These calculated values have been blurred a little, so none is exact

## GeO2 [P3121], +5 state of diffusing Ta interstitials, α-quartz
approximate r2SCAN results
remark: r2SCAN's barrier changed by +0.38 eV from the smaller supercell to the larger, so it may not be converged in the cell's size
migration barrier (in all three dimensions): 2.08 eV

## SnO [P4/nmm], migration of interstitial Si, tetragonal, charge 0
approximate r2SCAN results
remark: In r2SCAN a form with the displaced host atom further from the guest, or the host further rearranged, lies up to 0.2 eV below the lowest compact form; In r2SCAN, at the lowest form, the triplet lies only +0.07 eV from the closed shell before it relaxes, and no path was calculated in it
migration energy (within the (0 0 1) plane): 1.66 eV

## C [Fd-3m], bismuth hopping via vacancies, diamond-cubic, on C's site, paired with a vacancy of C, charge -1
approximate r2SCAN results
remark: r2SCAN's barrier changed by -0.99 eV from the smaller supercell to the larger, so it may not be converged in the cell's size
migration barrier (in all three dimensions): 10.82 eV

## Si, O in interstitial configuration [0], diamond-cubic
approximate r2SCAN results
remark: At the highest saddle the closed shell isn't the lowest electronic state
energy barrier for diffusion (excluding formation) (in all three dimensions): 2.71 eV

## SiC [P63mc], B interstitial in charge state +1, 4H
approximate r2SCAN results
migration barrier (within the (0 0 1) plane): 1.13 eV

## BAs [F-43m], interstitial zinc diffusion, zinc-blende, charge +2
approximate r2SCAN results
rate-limiting migration barrier (in all three dimensions): 1.42 eV

## LiTaO3, O-site F with an adjacent O vacancy with charge +1, rhombohedral
approximate HSE06 results
migration barrier (at least along [1 2 -1]): 2.42 eV

## tetragonal TiSrO3, interstitial vanadium diffusion, charge state +5
approximate r²SCAN results
migration barrier (in all three dimensions): 2.38 eV

## Y2O3 [Ia-3], -3 state of Fe_Y–V_Y pair, bixbyite, unpaired electrons: 5
approximate r2SCAN results
diffusion barrier (in all three dimensions): 2.15 eV

## MgO [Fm-3m], Pt migration by the interstitial mechanism, rock-salt, charge +2
approximate r2SCAN results
energy barrier for diffusion (excluding formation) (in all three dimensions): 0.59 eV

## ZnS, Si_Zn-V_Zn pair [0], zinc-blende
approximate r2SCAN results
kinetic barrier to long-range diffusion (in all three dimensions): 2.22 eV

## Ti [P63/mmc], Ru migration by the vacancy mechanism, hcp, on Ti's site, paired with a vacancy of Ti
approximate r2SCAN results
energy barrier for diffusion (excluding formation) (in all three dimensions): 0.52 eV

## BN, Pd in interstitial configuration [+2], zinc-blende, unpaired electrons: 2
approximate HSE06 results
remark: If the spin changes on the way, to 0 unpaired electrons, the barrier in r2SCAN could be as low as 2.29 eV; In HSE06 the form with 0 unpaired electrons is 0.10 eV lower, and its own barrier is 2.36 eV
activation energy for migration (in all three dimensions): 1.79 eV

## ZrSiO4, +1 state of Ru on interstitial sites, zircon-type, unpaired electrons: 1
approximate HSE06 results
remark: If the spin changes on the way, to 3 unpaired electrons, the barrier in r2SCAN could be as low as 1.00 eV; If the spin changes on the way, to 3 unpaired electrons, the barrier in HSE06 could be as low as 1.02 eV
migration barrier (at least along [0 0 1]): 1.22 eV

## Rh [Fm-3m], W on the Rh site paired with a Rh vacancy, fcc
approximate r2SCAN results
diffusion barrier (in all three dimensions): 2.39 eV

## fluorite CaF2, interstitial Si atom in charge state +4
approximate HSE06 results
remark: 8 of the search's elastic bands or relaxations gave no result, which could hide a lower path; r2SCAN's barrier changed by -0.53 eV from the smaller supercell to the larger, so it may not be converged in the cell's size; Not every hop of the path was converged in the final supercell; The lowest form's or the saddle's largest moves, in the smaller cell and then in HSE06, add up to over 0.8 Å, so HSE06's value is less sure
migration barrier (in all three dimensions): 2.76 eV